ML estimates for known or invented materials (not first-principles results):

With ML-r²SCAN+rVV10 with HSE06 band edges, we obtain for a trigonal SrZn₂P₂ (0001)/zircon-type ZrSiO₄ (110) heterostructure an Ev(SrZn₂P₂) - Ev(ZrSiO₄) of 4.82 eV. With ML-r2SCAN, we obtain for the (Si_Fe + Fe_Si) defect complex in tetragonal Fe₄Si₇ in P4̄c2, no. 116 (charge: 0) an energy cost of swapping two nearby atoms of 3.16 eV. Calculations on InSb deposited on amorphous Al₂O₃ with ML-r2SCAN (remark: a learned potential made the glass) yield a rigid work of separation of 0.72 J m⁻². Calculations on the GaAs–Zn₀.₄₃₇₅Mg₀.₅₆₂₅S₀.₆₈₇₅Te₀.₃₁₂₅ heterointerface (substrate: GaAs(001)) with ML-HSE06+SOC (remark: this method failed a lab check) yield an Ev(GaAs) - Ev(Zn₀.₄₃₇₅Mg₀.₅₆₂₅S₀.₆₈₇₅Te₀.₃₁₂₅) of 0.75 eV. With ML-r2SCAN, we obtain for an amorphous SiO₂/HfO₂ stack with an oxide layer whose cations are 75% titanium and 25% phosphorus (remark: a learned potential made the glass; this method failed a lab check; the HfO2 is largely crystalline) a ΔVT of -0.207 V. With ML-r2SCAN, we obtain for MgIn2ZrO6 in P-421c a static εr of 16.5. With ML-r2SCAN, we obtain for trigonal K₃LiCr₂O₈ in P3̄m1, no. 164 a hole eff. mass of 4.7 m_e. With ML-r2SCAN, we obtain for Ti dissolved in Cu at 450 K a free energy of solute segregation to grain boundaries of -0.46 eV.